Surrogate-model predictions

ML-HSE predicts that the complex formed by Ga at the Al position and Li at the Al position in α-Al<sub>2</sub>O<sub>3</sub> has a binding energy (positive if they attract) (Ga_Al(0) + Li_Al(+1) → Ga_Al–Li_Al(+1)) of 0.05 eV.
ML-predicted HSE predicts that Sn hopping between interstitial positions in orthorhombic YF<sub>3</sub> in Pnma (2+ charge state) has a migration barrier of 1.48 eV.
ML-predicted HSE gives the complex formed by Y at the Ca position and a vacancy on the Ca sublattice in fluorite CaF<sub>2</sub> a binding energy (positive if they attract) (between neutral defects) of 7.83 eV.
surrogate HSE gives Ti migration by the interstitial mechanism in ZnO in P63mc (wurtzite, charge +2) a migration barrier of 1.22 eV.
ML-estimated HSE predicts that Ni on Hf's site next to Zn on Hf's site in HfSiO4 in I41/amd has a binding energy (positive if they attract) (Ni_Hf(-2) + Zn_Hf(-2) → Ni_Hf–Zn_Hf(-4)) of -0.95 eV.
ML-HSE predicts that the complex formed by In at the Al position and Sr at the Al position in aluminum nitride (AlN) (remark: shallow levels aren't counted) has a transition level above valence band (0/-1) of 1.26 eV.
ML-HSE gives Re on Ga's site next to Ti on Ga's site in wurtzite GaN in P63mc (remark: shallow levels aren't counted) a transition level above valence band (+2/+1) of 1.95 eV.
surrogate HSE predicts that Ti on Ga's site next to Ti on Ga's site in beta-Ga2O3 in C2/m has a binding energy (positive if they attract) (Ti_Ga(0) + Ti_Ga(0) → Ti_Ga–Ti_Ga(0)) of 0 eV.